Zn0.75Cd0.25S0.625Te0.375/MgS0.5625Se0.3125Te0.125 on Cd0.5625Mg0.4375S(001) | ML-HSE06 with spin–orbit coupling (remark: this method failed a lab check) | valence band lineup (Zn0.75Cd0.25S0.625Te0.375 measured from MgS0.5625Se0.3125Te0.125) 0.95 eV
In0.4375Al0.5625As0.5625Sb0.4375/In0.5Ga0.5As0.25Sb0.75 heterostructure, strained to InP (001) | ML-HSE06 with spin–orbit coupling (remark: this method failed a lab check) | valence band lineup (In0.4375Al0.5625As0.5625Sb0.4375 measured from In0.5Ga0.5As0.25Sb0.75) -0.59 eV
Al0.6875Ga0.3125Sb/ZnTe heterostructure, strained to InP (001) | ML-HSE06 with spin–orbit coupling (remark: this method failed a lab check) | valence band lineup (Al0.6875Ga0.3125Sb measured from ZnTe) 0.59 eV
InAs/In0.25Al0.375Ga0.375As0.25Sb0.75 heterostructure, strained to CdSe (001) | ML-HSE06 with spin–orbit coupling (remark: this method failed a lab check) | valence band lineup (InAs measured from In0.25Al0.375Ga0.375As0.25Sb0.75) -0.37 eV
In0.3125Al0.6875N/In0.1875Al0.8125N heterostructure, strained to Al0.1875Ga0.8125N (10−10) | ML-HSE06 with spin–orbit coupling (remark: this method failed a lab check) | valence band lineup (In0.3125Al0.6875N measured from In0.1875Al0.8125N) 0.25 eV
Si0.1875Ge0.8125/Si0.5Ge0.5 heterostructure, strained to Si0.625Ge0.375 (001) | ML-HSE06 with spin–orbit coupling (remark: this method failed a lab check) | valence band lineup (Si0.1875Ge0.8125 measured from Si0.5Ge0.5) 0.34 eV
Si/Si0.75Ge0.125Sn0.125 heterostructure, strained to Si0.375Ge0.625 (001) | ML-HSE06 with spin–orbit coupling (remark: this method failed a lab check) | valence band lineup (Si measured from Si0.75Ge0.125Sn0.125) -0.28 eV
In0.3125Ga0.6875As0.6875P0.3125/Al0.125Ga0.875As heterostructure, strained to In0.6875Al0.3125P (001) | ML-HSE06 with spin–orbit coupling (remark: this method failed a lab check) | valence band lineup (In0.3125Ga0.6875As0.6875P0.3125 measured from Al0.125Ga0.875As) -0.09 eV